Estimated by a model fitted to DFT

- tetragonal ZrO2, Ag on interstitial sites [+1]: ML-r2SCAN hopping barrier for long-range diffusion 1.66 eV
- 3C-SiC, N in interstitial configuration in the -1 charge state: ML-estimated r2SCAN energy barrier for diffusion (excluding formation) 2.43 eV
- InGaZnO4, interstitially diffusing Mn in the +1 charge state, ordered crystalline: estimated r2SCAN hopping barrier for long-range diffusion 0.67 eV
- LaAlO3 (space group R-3c), +3 state of Ga interstitial, rhombohedral: ML-estimated HSE06 activation energy for migration 0.88 eV
- BN (space group F-43m), Cr migration by the interstitial mechanism, zinc-blende, charge +1: ML-HSE06 hopping barrier for long-range diffusion 1.98 eV
- CdTe (space group F-43m), interstitial Pd in the +2 charge state, zinc-blende: surrogate r2SCAN kinetic barrier to long-range diffusion 0.67 eV
- YF3, Co interstitial in charge state +1, orthorhombic: surrogate HSE06 migration barrier 1.37 eV
- BAs, interstitial Cu atom in the 0 charge state, zinc-blende: ML-estimated r2SCAN diffusion barrier 1.03 eV
- zinc-blende ZnSe, W atom at an interstitial site with charge +6: ML-predicted r2SCAN migration barrier 2.11 eV
- α-Al2O3, diffusing Br interstitials with charge +3: ML-predicted r2SCAN kinetic barrier to long-range diffusion 2.69 eV